Estimates for ideal, clean interfaces

Formula & Functional & Remark & Result \\
\hline
R-3m NaInSe2(01-12) with a F-43m InP(111)B overlayer & ML-estimated r2SCAN+rVV10 & - & work per unit area to separate the interface into two free surfaces 0.92 J/m² \\
Au(001)–Co2Si-type Ni2Si(101) interface & ML-estimated r2SCAN+rVV10 & this method has passed no lab check, and failed one on pairs that react & reversible work per unit area to separate the interface into two free surfaces 2.96 J/m² \\
Immm K2PtS2(001) with a C2/m In2Si2O7(110) overlayer & ML-estimated r2SCAN+rVV10 & - & work per unit area to separate the interface into two free surfaces 0.45 J/m² \\
Fm-3m ZrO2(110) with a P312 SrGeTeO6(0001) overlayer & ML-estimated r2SCAN+rVV10 & - & work per unit area to separate the interface into two free surfaces 0.9 J/m² \\